Machine-learning estimates, not calculations

SiC, Si-site Ta with an adjacent Si vacancy carrying total charge -1, 4H by ML-predicted r2SCAN => migration barrier 4.38 eV